formula & method & remark & predicted Tauc-plot optical bandgap [eV] \\
\hline
amorphous Sc74La26 oxynitride with 10% N & ML-r2SCAN with HSE06's shift & a learned potential made the glass; this method failed a lab check & 3.94 \\
amorphous Ta$_{0.91}$Al$_{0.09}$O$_{0.66}$N$_{1.17}$ & ML-r2SCAN with HSE06's shift & a learned potential made the glass; this method failed a lab check & 3.07 \\
amorphous Ti65Zn21Nb14 oxide & ML-r2SCAN with HSE06's shift & a learned potential made the glass; this method failed a lab check & 4.05 \\
amorphous Te$_{72}$Ge$_{10}$In$_{10}$Ag$_8$ & ML-r2SCAN with HSE06's shift & a learned potential made the glass; this method failed a lab check & 0.48 \\